Estimated by a model fitted to DFT

| Formula | Space group | System | Method | Remark | Ε(+2/0) − E_V [eV] |
|---|---|---|---|---|---|
| HfO2 | Pca21 | single F atom replacing O next to interstitial Cu | ML-predicted HSE06 | shallow levels aren't counted | 4.67 |